Please note that all values here are machine-learned estimates of the indicated method's results, not actual calculations or measurements. Some random noise has been added.

Note that the ML-r2SCAN segregation energy (negative when the best interface site is more stable than a site inside the semiconductor) for C on the Si sublattice at an interface site in the PdCu3/SiGe(110) stack (remark: an idealized interface) is -0.27 eV.
As for substitutional Sb at an interface site in the HfGe2/Si(110) stack (remark: an idealized interface), the interfacial segregation energy (energy at the preferred interface site, taking the semiconductor interior as zero) with ML-r2SCAN comes out at -0.8 eV.
For a system consisting of an extra B atom between lattice sites at the interface that Si(001) forms with ZrW2 (remark: an idealized interface), the ML-r2SCAN interfacial segregation energy (energy at the preferred interface site, taking the semiconductor interior as zero) is -3.3 eV.
Turning to the Al_Ge substitutional defect placed at the VSn2-on-Ge(111) interface (remark: an idealized interface), the ML-r2SCAN bulk-to-interface segregation energy amounts to -0.4 eV.
